ML estimates (not first-principles results)

With ML-r²SCAN on a learned potential's paths, we obtain for oxygen vacancy hopping in KLaO4 in C2/m (ion charge: -2, path: the easiest) a migration barrier of 0.8 eV.

Calculations on Hf migration by the vacancy mechanism in HfCoSi3 in Cmmm (path: the easiest) with ML-r²SCAN on a learned potential's paths yield a migration barrier of 3.5 eV.

Calculations on migration of the germanium interstitial in GeNb2O7 in P21/c (ion charge: 2, path: the easiest) with ML-r²SCAN on a learned potential's paths yield a migration barrier of 1.7 eV.

Calculations on niobium vacancy hopping in Nb12Sr3Si11Ge3 in P4/mmm (path: the easiest) with ML-r²SCAN on a learned potential's paths yield a migration barrier of 2.4 eV.

Calculations on manganese vacancy hopping in MnNb in Pnma (path: the easiest) with ML-r²SCAN on a learned potential's paths yield a migration barrier of 1.2 eV.

With ML-r²SCAN on a learned potential's paths, we obtain for cadmium vacancy hopping in Ga4CdAs4Se in R3m (ion charge: 2, path: the easiest) a migration barrier of 0.9 eV.

Calculations on barium vacancy hopping in BaGe2O5 (barium digermanate) in P-1 (ion charge: 2, path: the easiest) with ML-r²SCAN on a learned potential's paths yield a migration barrier of 2.4 eV.

With ML-r²SCAN on a learned potential's paths, we obtain for calcium vacancy hopping in Ga2Ca3O6 in I4/mmm (ion charge: 2, path: the easiest) a migration barrier of 0.7 eV.